These calculated values have been blurred a little, so none is exact

crystal, symmetry, case, theory, remark, result
silicon, -, complex of substitutional B on the Si sublattice and a Ge_Si substitution, approximate HSE06, -, E_B (neutral) 0.2 eV
monoclinic HfO2, P21/c, single Ti atom replacing Hf directly beside one C atom in place of a host O atom, approximate HSE06, some electrons of C_O–Ti_Hf(-3) may be the host's own, complex binding energy for total charge -3 -0.7 eV
4H-SiC, P63mc, "vanadium (V, which isn't a vacancy) on Si's site next to interstitial F", approximate HSE06, -, binding energy of the complex (positive = bound) for vanadium_Si (q = +1) + F_i (q = +1) -> (vanadium_Si-F_i) (q = +2) 0.43 eV
CuAu-I ordered InGaAs2, -, "nearest-neighbour pair of Be at a site normally held by Ga and an empty In lattice site, an ordered alloy", approximate HSE06, Be_Ga–v_In(-3) can rearrange into a lower defect; Be_Ga–v_In can rearrange into a lower defect; at or just beyond a band edge in HSE06, -2/-3 level below the conduction band minimum -0.48 eV
monoclinic ZrO2, -, calcium at a zirconium site beside carbon in place of one oxygen atom, approximate HSE06, the host may rearrange around C_O–Ca_Zr(+1), transition level above valence band (+1/-1) 3.13 eV
wurtzite GaN, -, In_Ga substitution beside a C_N substitution, approximate HSE06, -, location of ε(+3/0) above the valence band edge 0.32 eV
β-Ga2O3, C2/m, "Hf substituting for Ga next to an extra, interstitial O atom", approximate HSE06, -, transition level above valence band (+1/-1) 2.66 eV
bixbyite In2O3, -, Be_In substitution, approximate HSE06, the host may rearrange around Be_In(+1), ε(+1/0) referenced to the valence band edge 0.84 eV
corundum (Al2O3), -, Ga on Al's site next to interstitial H, approximate HSE06, -, binding energy of the neutral pair 0.53 eV
periclase (MgO), -, substitutional N on the O sublattice, approximate HSE06, -, transition level above valence band (0/-1) 2.61 eV